Machine-learning estimates, not calculations

The 1NN complex of an extra Cu atom between lattice sites with a vacant Si site in 4H-SiC [P63mc] was studied in ML-HSE06 (remark: shallow levels aren't counted), where its -1/-2 thermodynamic level (from VBM) equals 2.15 eV. Within ML-HSE06, the Sc_Al-Y_Al pair in wurtzite AlN is found to have a binding energy (positive if they attract) (between neutral defects) of -0.06 eV. Diffusing C interstitials [+2] in θ-Al2O3 was studied in estimated HSE06, where its migration enthalpy equals 1.43 eV. Within ML-estimated HSE06, the N_O-N_i complex in baddeleyite-type HfO2 is found to have a binding energy (positive if they attract) (between neutral defects) of 2.47 eV.